ML-DFT-r2SCAN gives Ca9In4Sb3O20 (Pm) a bulk modulus of 112 GPa. ML-r²SCAN+rVV10 predicts that La (111)/TaSi2 (10−11) (remark: this method failed a lab check) has a work of separation of 2.99 J/m². ML-r²SCAN+rVV10 gives C15H13BrHf2O2S (P-1) a hole mass of 9.0 m_e. ML-r²SCAN on a learned potential's paths gives vacancy-mediated strontium self-diffusion in Sr6TiO8 (Fm-3m) (ion charge: 2, path: the easiest) a migration barrier of 1.01 eV.